Rough figures, taken from calculations and perturbed at random.

For Ta incorporated on the Sn sublattice neighboring Sb incorporated on the Sn sublattice in rutile SnO2, the approximate hybrid DFT (HSE06) binding energy (positive if they attract) (between neutral defects) is -0.29 eV.
With the approximate hybrid DFT (HSE06) functional, the binding energy (positive if they attract) (between neutral defects) for a S vacancy neighboring C incorporated on the S sublattice in molybdenite (MoS2) (P6_3/mmc) works out to about 1.16 eV.
Approximate hybrid DFT (HSE06) | Al on Hf's site next to Sr on Hf's site in monoclinic HfO2 (P21/c) (remark: the host may rearrange around Al_Hf–Sr_Hf(+1); a lower state of Al_Hf–Sr_Hf(+1) may be missing; the host may rearrange around Al_Hf–Sr_Hf(0)) | transition level below conduction band (+1/0) | about 5.37 eV
The approximate r²SCAN+rVV10 result for the unrelaxed work of separation of monolayer WSe2 on Fe(100) is 1.19 J/m².
Evaluating the metastable transition level below conduction band (-1/-2) for C on O's site next to Lu on Hf's site in monoclinic HfO2 (P21/c) with approximate hybrid DFT (HSE06) gives 2.22 eV.
